Estimates, from a fitted model

For each compound: ML-estimated ε_0; ML-estimated formation enthalpy [eV/atom]
TiNdAsO₆: 20.4, -2.8
strontium magnesium oxide (Sr₃MgO₄) [Fm-3m]: 13.3, -3.0
Co₀.₀₂₅Ti₀.₂₂₅Zr₀.₂₅Hf₀.₂₅Sn₀.₂₅O₂ [Pbcn]: 26.0, -3.1
calcium iron oxide (Ca₀.₇₅Fe₀.₂₅O): 13.9, -2.8
AlS (aluminum monosulfide): 8.7, -1.2
Mg6Sc3Ta3Ni2O20: 15.7, -3.1
CoSr₂Te₂O₇: 11.5, -2.0
lead iron oxide (Pb₀.₉₈Fe₀.₀₂O₂): 18.8, -1.0
strontium calcium tantalum oxide (Sr₃CaTa₂O₉): 25.8, -3.3
CuCa₂Ge₂O₇: 11.5, -2.3
ScAsO₄ (scandium arsenate): 12.2, -2.6
europium lutetium molybdenum oxide (Eu₃Lu₃MoO₁₁): 22.6, -3.4
Ca4La0.94Tb0.06B3O10: 11.1, -3.3
Ba6Gd2Zr4O17: 38.4, -3.6
beryllium magnesium oxide (Be₀.₅Mg₀.₅O) [Fm-3m]: 9.4, -3.1
Ni1.58Mg0.42GeO4: 9.1, -1.8
Ba₂YNb₀.₉Ta₀.₁Ce₀.₀₁₆O₆.₀₃₂ [Fm-3m]: 43.9, -3.4
Na₂FeS₂O₈: 7.0, -1.9
Ba₂NbIn₀.₉₉Nd₀.₀₁La₀.₀₃₆O₆.₀₅: 30.4, -3.0
YLuAs2O8: 9.4, -2.7
MoIr₂SO₇: 9.8, -1.3
C₆H₄O₂N₆W: 4.78, -0.04
zirconium titanium nickel oxide (Zr₃Ti₂Ni₅O₁₅): 19.3, -2.6
TmNbO₄ (thulium niobate): 18.2, -3.5
terbium ytterbium oxide (TbYbO₃): 20.6, -3.8
AlY₃S₃N₂ [Pnma]: 15.5, -2.0
Ti2N4C: 28.7, -0.9
Cu2N0.06O0.94: 7.3, -0.55
AgGdSWO₈: 11.6, -2.2
FeHo2S4: 12.8, -1.8
barium vanadium titanium oxide (BaV₂TiO₈): 18.6, -2.9
Sr0.19Sm1.81RhO4: 20.6, -2.9